Estimates, from a fitted model

For each compound: ML-estimated thermal conductivity [W/(m K)]; ML-estimated Debye temperature [K]; ML-estimated microhardness [GPa]; ML-estimated highest zone-center phonon frequency [cm⁻¹]; ML-estimated volume per atom V₀ [Å³]
Li$_{2}$Sn is 17.9, 297, 2.16, 375, 18.4
Cd$_{8}$Sn$_{3}$Ge is 22.6, 182, 1.70, 140, 25
KY(MoO$_{4}$)$_{2}$ is 3.06, 321, 3.67, 928, 14.6
BaGa$_{2}$P$_{2}$Cl$_{2}$O$_{8}$ is 2.04, 343, 3.85, 1151, 15.9
Cu$_{0.55}$Ag$_{0.4}$In$_{0.97}$Al$_{0.03}$Te$_{2}$ is 1.53, 178, 1.66, 232, 31
Y$_{9}$V$_{2}$BrO$_{18}$ is 2.56, 463, 8.7, 788, 13.9
Er$_{2}$Ru$_{12}$As$_{7}$ (space group No. 176) is 9.0, 336, 6.9, 326, 15.2
Ca$_{2}$MoO$_{5}$ is 2.94, 409, 4.30, 878, 14.4